Compound	Space group	Method	ħω_p (intraband, unscreened) [eV]
tetragonal Pd-Nb-Ga compound PdNbGa	I4mm, No. 107	ML-DFT-r2SCAN	4.70
hexagonal Y-Ni-Zn compound Y₂Ni₃Zn	P6₃/mmc, No. 194	ML-DFT-r2SCAN	3.42
orthorhombic niobium tungsten selenide NbWSe₄	Pmmn, No. 59	ML-DFT-r2SCAN	2.12
Ca4GeSb	P4/mmm	ML-DFT-r2SCAN	2.60
tetragonal Al5 N1 Rh1	P4/mmm, No. 123	ML-DFT-r2SCAN	5.55
cubic Ba-Mg-Cu compound Ba₁₂MgCu₆	Im3̄, No. 204	ML-DFT-r2SCAN	1.60
orthorhombic magnesium ruthenium rhodium silicide Mg₂RuRhSi₂	Ibam, No. 72	ML-DFT-r2SCAN	3.37
monoclinic Ba-Au-Sn compound Ba₂Au₂Sn	C2/c, No. 15	ML-DFT-r2SCAN	1.76
Sc6FeP2	Pmc21	ML-DFT-r2SCAN	1.52
cubic Mg-Au-Rh compound MgAu₂Rh	Fm3̄m, No. 225	ML-DFT-r2SCAN	5.62
BaAuIrCu	R3m	ML-DFT-r2SCAN	4.07
cubic samarium rhodium carbide SmRh₃C	Pm3̄m, No. 221	ML-DFT-r2SCAN	2.38
orthorhombic vanadium antimonide V₅Sb	Cmmm, No. 65	ML-DFT-r2SCAN	3.14
trigonal Ir-Pt-Sn compound Ir₂PtSn₆	P3̄1m, No. 162	ML-DFT-r2SCAN	4.88
tetragonal Y-Rh-Au compound Y₂Rh₂Au	P4/mbm, No. 127	ML-r2SCAN+rVV10	3.53
monoclinic Bi1 La6 P2 Te3	C2/m, No. 12	ML-r2SCAN+rVV10	2.60
hexagonal As3 Si1 Te4 Ti8	P6̄m2, No. 187	ML-DFT-r2SCAN	2.32
hexagonal Ca-Y-Al-In compound Ca₂Y₅Al₅In₃	P6̄m2, No. 187	ML-DFT-r2SCAN	2.56
IrPd2Cu	P4mm	ML-DFT-r2SCAN	5.59
hexagonal Ba-Y-Al-Pd compound BaYAl₈Pd₆	P6mm, No. 183	ML-DFT-r2SCAN	3.77
tetragonal Gd-Al-Ga compound GdAlGa₃	I4mm, No. 107	ML-DFT-r2SCAN	5.05
Ca4RhGe	Pm	ML-DFT-r2SCAN	2.02
tetragonal calcium platinum bismuth nitride Ca₂PtBiN	P4/mmm, No. 123	ML-r2SCAN+rVV10	5.11
BaY5S8	I-4	ML-DFT-r2SCAN	1.68
monoclinic W-Ga-Al compound W₂Ga₂Al₇	C2/m, No. 12	ML-DFT-r2SCAN	3.37
trigonal Ba-Sr-Cu-Sn compound BaSr₃Cu₂Sn₃	P3̄m1, No. 164	ML-DFT-r2SCAN	2.22
Pd3AuZn4	I4/mmm	ML-DFT-r2SCAN	7.41
orthorhombic Ti-Cu-Ga-Al compound TiCuGaAl	Pmmm, No. 47	ML-DFT-r2SCAN	4.76
tetragonal Ba-Ag-Ga-Sn compound Ba₂Ag₄Ga₃Sn	P4̄m2, No. 115	ML-DFT-r2SCAN	4.15
tetragonal lanthanum platinum antimonide La₄Pt₃Sb₈	P4̄m2, No. 115	ML-r2SCAN+rVV10	3.74
tetragonal La-Ca-Pd compound La₄CaPd₅	P4/mmm, No. 123	ML-DFT-r2SCAN	4.53
monoclinic zirconium zinc indium silicide Zr₂Zn₂InSi	Pm, No. 6	ML-DFT-r2SCAN	3.00